# Neural-network predictions

Compound; Space group; System; Method; Result
Dy11Ni4In9; Cmmm; -; ML-r2SCAN; reflectance (450 nm) 51 %
monoclinic Sr₂TiO₄ (strontium orthotitanate); P2₁/c; temperature: 300 K; ML-r2SCAN; lattice thermal conductivity in 100 nm grains 1.7 W/(m K)